Surrogate-model predictions

## film of hexagonal ruthenium(10-10) on MoSi2-type OsAl2(110)
ML-r2SCAN+rVV10 results
remark: this method failed a lab check: work of separation
separation work: 4.97 J/m²

## C2/m NbAs2(20-1) on P63/mmc Re(0001)
ML-r2SCAN+rVV10 results
separation work: 3.26 J/m²

## film of rhombohedral Ba2NF(10-14) on β-Mg2Si(111)
ML-r2SCAN+rVV10 results
separation work: 1.02 J/m²

## Fddd SrN6(011) on R-3m B6P(10-11)
ML-r2SCAN+rVV10 results
separation work: 1.56 J/m²

## film of tetragonal copper(I) sulfide (100) on monoclinic Bi2In4S9(001)
ML-r2SCAN+rVV10 results
separation work: 0.72 J/m²

## film of tantalum nitride (10-10) [P-6m2] on orthorhombic V2B3(111)
ML-r2SCAN+rVV10 results
separation work: 2.45 J/m²

## film of hexagonal Zr5Al3C(10-10) on cubic YPd3(100)
ML-r2SCAN+rVV10 results
separation work: 4.29 J/m²

## film of tetragonal Hf3Si2(110) on CdI2-type palladium ditelluride (0001)
ML-r2SCAN+rVV10 results
separation work: 2.81 J/m²

## I4/mmm Bi2O2Se(103) on P4/nmm CaHI(001)
ML-r2SCAN+rVV10 results
separation work: 0.3 J/m²

## titanium(0001) deposited on ilmenite-type magnesium titanate (10−14)
ML-r2SCAN+rVV10 results
remark: this method failed a lab check: a work of adhesion's change between two substrates
ideal work of separation (W_sep): 2.43 J/m²

## film of tetragonal AlInAs2(112) [zincblende (110)] on tetragonal cadmium tin arsenide (110)
ML-r2SCAN+rVV10 results
separation work: 1.45 J/m²

## C2/m Ni3Sn4(20-1) on P-3m1 BaMg2Sb2(0001)
ML-r2SCAN+rVV10 results
remark: this method failed a lab check: work of separation
separation work: 1.25 J/m²